Estimated by a model fitted to DFT

bixbyite In2O3 [Ia-3], I on the O sublattice and one O atom in an interstitial position on neighbouring sites
functional: estimated HSE06
remark: shallow levels aren't counted
+4/+2 level, VBM-referenced: 0.53 eV

monoclinic HfO2 [P21/c], 1NN complex of I at a site normally held by O with Sr at a site normally held by Hf
functional: estimated HSE06
remark: shallow levels aren't counted
transition level above valence band (-1/-3): 5.39 eV

SiGe, ordered as zinc blende (the real alloy is random), Al on Si's site next to Zr on Si's site
functional: ML-HSE06
binding energy when E_F lies at the valence band's top: 0.01 eV

zinc-blende GaAs [F-43m], complex of substitutional Na on the Ga sublattice and an extra, interstitial Li atom
functional: ML-predicted HSE06
energy lowering upon pairing, Na_Ga(-2) + Li_i(+1) → Na_Ga–Li_i(-1): 0.83 eV

zircon, ZrSiO4, first-neighbour pair formed by an interstitial Cr atom and the As_O substitutional defect
functional: ML-predicted HSE06
remark: shallow levels aren't counted
transition level above valence band (+6/+5): 0.76 eV

bixbyite Sc2O3, vacancy-mediated Ca_Sc (V_Sc partner) in charge state -4
functional: surrogate HSE06
migration barrier: 2.56 eV

wurtzite AlN, one Ni atom in an interstitial position adjacent to substitutional S on the N site
functional: estimated HSE06
binding energy associated with S_N(+1) + Ni_i(+2) → S_N–Ni_i(+3): -1.15 eV

zinc-blende InP, interstitial Mo carrying total charge +2
functional: ML-HSE06
kinetic barrier to long-range diffusion: 1.28 eV

silicon, Au on Si's site next to interstitial N
functional: ML-HSE06
binding energy (positive if they attract) (between neutral defects): 1.46 eV

rhombohedral LaAlO3 [R-3c], Ca-on-La substitution paired with the Sn-on-La substitution at nearest-neighbour distance
functional: ML-estimated HSE06
remark: shallow levels aren't counted
thermodynamic 0/-2 level above the valence band: 3.96 eV

β-Si3N4, Li_Si substitutional defect adjacent to Zr occupying one Si site
functional: surrogate HSE06
binding energy (positive if they attract) (Li_Si(+1) + Zr_Si(0) → Li_Si–Zr_Si(+1)): 0.8 eV

2H-MoS2 [P63/mmc], B on Mo's site next to F on S's site
functional: ML-estimated HSE06
binding energy at E_F = the conduction band's bottom: 1.28 eV

BAs [F-43m], Sr migration by the vacancy mechanism, zinc-blende, on B's site, paired with a vacancy of B, charge +2
functional: ML-predicted HSE06
kinetic barrier to long-range diffusion: 3.68 eV

ZnS [F-43m], interstitial Al atom in charge state -1, zinc-blende
functional: surrogate HSE06
energy barrier for diffusion (excluding formation): 1.02 eV

hexagonal La2O3 [P-3m1], I on O's site next to a vacancy of O
functional: surrogate HSE06
binding energy at E_F = the conduction band's bottom: 0.92 eV

4H-SiC, Cu on C's site next to P on Si's site
functional: surrogate HSE06
remark: shallow levels aren't counted
ε(+1/0) above the valence band maximum: 0.82 eV

tetragonal SrTiO3 [I4/mcm], cadmium substituting for titanium next to iron on the titanium site
functional: ML-predicted HSE06
binding energy (positive if they attract) (Fermi level at mid-gap): -0.17 eV

diamond, complex of one S atom in place of a host C atom and Ga substituting for C at nearest-neighbour separation
functional: ML-predicted HSE06
binding energy (positive if they attract) (Fermi level at the valence band's top): 1.78 eV

LiTaO3, +1 state of Fe atom at an interstitial site, rhombohedral
functional: ML-predicted HSE06
activation energy for migration: 1.55 eV

SiO2 [P3221], diffusing C interstitials in the +4 charge state, α-quartz
functional: surrogate HSE06
diffusion barrier: 1.52 eV

monoclinic ZrO2 [P21/c], substitutional Fe on the Zr site as a nearest neighbour of Al at a site normally held by Zr
functional: ML-predicted HSE06
binding energy (positive if they attract) (Al_Zr(+1) + Fe_Zr(+1) → Al_Zr–Fe_Zr(+2)): 0.36 eV

α-Al2O3 [R-3c], complex of a tin atom occupying an aluminum site and yttrium on the aluminum site
functional: estimated HSE06
remark: shallow levels aren't counted
transition level above valence band (-2/-3): 8.1 eV

2H-WS2 [P63/mmc], gallium at a tungsten site next to substitutional oxygen on the sulfur sublattice
functional: ML-HSE06
remark: shallow levels aren't counted
(-1/-2) level measured from the valence band maximum: 0.59 eV

ZnSe [F-43m], Cr migration by the interstitial mechanism, zinc-blende, charge +2
functional: ML-predicted HSE06
migration energy: 0.71 eV

2H-WSe2 [P63/mmc], single Li interstitial next to a vacant Se site
functional: estimated HSE06
reaction energy gain for v_Se(-1) + Li_i(+1) + e⁻ → v_Se–Li_i(-1): 0.91 eV

zinc-blende CdTe [F-43m], Ga on the Te site next to an extra, interstitial O atom
functional: ML-predicted HSE06
pair binding energy at total charge 0: 0.56 eV

NiSi2, vacancy-mediated Al_Si (V_Si partner), fluorite-type
functional: estimated r2SCAN
activation energy for migration: 1.8 eV

CaF2 [Fm-3m], Be(Ca) diffusing via V(Ca) [-2], fluorite-type
functional: ML-estimated r2SCAN
migration barrier: 1.38 eV

cuprite (Cu2O), Ni in place of one Cu atom paired with substitutional Y on the Cu sublattice
functional: ML-HSE06
remark: shallow levels aren't counted
transition level above valence band (0/-1): 1.91 eV

β-Ga2O3, Fe_Ga-Cr_i complex
functional: ML-HSE06
remark: shallow levels aren't counted
+2/+1 ionization level above the VBM: 2.41 eV

zircon-type HfSiO4, Be replacing a Hf atom paired with a Ti_Hf substitution
functional: ML-predicted HSE06
pair binding energy (Be_Hf(+1) + Ti_Hf(0) → Be_Hf–Ti_Hf(+1)): 0.26 eV

TiO2 [P42/mnm], Br migration by the interstitial mechanism, rutile, charge +3
functional: ML-estimated HSE06
long-range migration barrier: 1.16 eV